These calculated values have been blurred a little, so none is exact

bixbyite Y2O3, interstitial O by approximate HSE06 -> E_C − ε(+2/+1) 5.09 eV
monoclinic ZrO2 [P21/c], Mg on Zr's site next to Sr on Zr's site by approximate HSE06 (remark: the host may rearrange around Mg_Zr–Sr_Zr(-2)) -> energy of the -2/-4 transition below the conduction band bottom 2.83 eV
wurtzite AlN, nearest-neighbor pair of Ti replacing an Al atom and Ge substituting for Al by approximate HSE06 -> transition level below conduction band (+2/+1) 2.79 eV
B1 MgO, nearest-neighbour pair of substitutional Li on the Mg site and substitutional Ti on the Mg site by approximate HSE06 -> +1/0 transition level relative to the CBM (downward) 3.26 eV